Estimated by a model fitted to DFT

[surrogate HSE06] zinc-blende SiGe, (Li_Si–Sn_Ge) defect complex, alloy in an ordered configuration (remark: shallow levels aren't counted): (-3/-2) level's depth below the conduction band minimum = 0.07 eV
[ML-predicted HSE06] cubic C (Fd3̄m), (Mg_C–Mnᵢ) defect complex: E_bind for (Mg_C–Mnᵢ)•• from Mg_C× + Mnᵢ•• (energy cost of separating the pair) = 4.09 eV
[ML-predicted HSE06] monoclinic HfZrO₄ (Pc), (Ca_Hf–Na_Zr) defect complex, alloy in an ordered configuration: E_bind for (Ca_Hf–Na_Zr)• from Ca_Hf× + Na_Zr• (energy cost of separating the pair) = 1.09 eV
[surrogate HSE06] monoclinic HfO₂ (P2₁/c), interstitial vanadium diffusion, charge state 0: migration barrier = 2.64 eV
[ML-HSE06] zinc-blende GaAs (F-43m), Cu on Ga's site next to interstitial Na: E_bind for (Cu_Ga–Naᵢ)× from Cu_Ga′ + Naᵢ• (energy cost of separating the pair) = 0.52 eV
[ML-predicted HSE06] monoclinic InGaZnO₄ (P2/m), (Sb_In–Mnᵢ) defect complex, alloy in an ordered configuration (remark: shallow levels aren't counted): (+1/+2) level's depth below the conduction band minimum = 0.03 eV
[surrogate HSE06] monoclinic ZrO₂ (P2₁/c), (Cl_O–In_Zr) defect complex: E_bind for (Cl_O–In_Zr)•• from Cl_O••• + In_Zr′ (energy cost of separating the pair) = 1.27 eV
[ML-predicted HSE06] monoclinic Ga₂O₃, (S_O–Kᵢ) defect complex (remark: shallow levels aren't counted): (+3/+5) level's depth below the conduction band minimum = 3.31 eV
[ML-estimated HSE06] α-SnO (P4/nmm), (S_O–Cuᵢ) defect complex: E_bind for Fermi level at the conduction band minimum (energy cost of separating the pair) = 0.15 eV
[surrogate HSE06] α-Al₂O₃ (R3̄c), (Sr_Al–Zr_Al) defect complex (remark: shallow levels aren't counted): (+1/+2) level relative to the valence band maximum = 0.49 eV
[surrogate HSE06] wurtzite ZnO (P63mc), Cd on Zn's site next to Ta on Zn's site (remark: shallow levels aren't counted): (+2/+3) level's depth below the conduction band minimum = 0.81 eV
[ML-HSE06] fluorite CaF₂, (S_F–Y_Ca) defect complex (remark: shallow levels aren't counted): (0/+1) level relative to the valence band maximum = 3.81 eV